Surrogate-model predictions

We ran ML-predicted r2SCAN+rVV10 on V(110) on Al2SiO5(001) (andalusite structure) (remark: this method failed a lab check: a work of adhesion's change between two substrates) and found that its work of separation is 1.83 J/m².
We ran ML-predicted r2SCAN+rVV10 on Na(110) on VSi2(0001) (C40 structure) (remark: this method has passed no lab check, and failed one on pairs that react) and found that its work of separation is 1.07 J/m².
When Im-3m Na(100) on Fd-3m C(111) is calculated with ML-predicted r2SCAN+rVV10 (remark: this method failed a lab check: work of separation), the work of separation is 1.44 J/m².
We ran ML-predicted r2SCAN+rVV10 on a film of cubic Pd₃Sn (100) on half-Heusler LiAlSi (110) (remark: this method failed a lab check: work of separation) and found that its work of separation is 3.38 J/m².
We ran ML-predicted r2SCAN+rVV10 on a film of cubic GaSb (110) on orthorhombic NaAlF₄ (010) and found that its work of separation is 0.2 J/m².
We ran ML-predicted r2SCAN+rVV10 on a film of monoclinic Pd₅B₂ (100) on orthorhombic KO (111) (remark: this method failed a lab check: work of separation) and found that its work of separation is 0.76 J/m².
We ran ML-predicted r2SCAN+rVV10 on a film of tetragonal WSi₂ (110) on hexagonal WC (101̄1) and found that its work of separation is 4.61 J/m².
We ran ML-predicted r2SCAN+rVV10 on a film of hexagonal Pt₂B (0001) on hexagonal WN (0001) and found that its work of separation is 5.28 J/m².
When a film of cubic HfN (100) on orthorhombic Hf₃AlN (010) is calculated with ML-predicted r2SCAN+rVV10, the work of separation is 2.82 J/m².
When a film of rhombohedral Ni₃S₂ (011̄2) on orthorhombic Bi₂GeO₅ (100) is calculated with ML-predicted r2SCAN+rVV10 (remark: this method failed a lab check: work of separation), the work of separation is 1.4 J/m².
We ran ML-predicted r2SCAN+rVV10 on a film of trigonal PtSe₂ (0001) on trigonal TiTe₂ (0001) and found that its work of separation is 0.41 J/m².
We ran ML-predicted r2SCAN+rVV10 on a film of monoclinic TiO (201̄) on rutile RuO₂ (110) and found that its work of separation is 3.88 J/m².
When the Li (110)/ScB₂ (101̄1) (aluminium diboride structure) interface is calculated with ML-predicted r2SCAN+rVV10 (remark: this method has passed no lab check, and failed one on pairs that react), the work of separation is 1.89 J/m².
When a film of β-Ta₂N (101̄0) on rhombohedral LiPb (011̄2) is calculated with ML-predicted r2SCAN+rVV10, the work of separation is 2.15 J/m².
We ran ML-predicted r2SCAN+rVV10 on a film of cubic InP (100) on orthorhombic Rh₂S₃ (100) and found that its work of separation is 1.55 J/m².
We ran ML-predicted r2SCAN+rVV10 on a film of tetragonal PtS (101) on tetragonal Ba₂HfS₄ (001) and found that its work of separation is 1.01 J/m².